## Mn4Zn in Fmmm
ML-r²SCAN results
reflectance (550 nm): 48.3 %

## Sc3Ag2Se15 in P21/m
ML-r2SCAN+rVV10 results
resistivity times mean free path: 70 ×10⁻¹⁶ Ω m²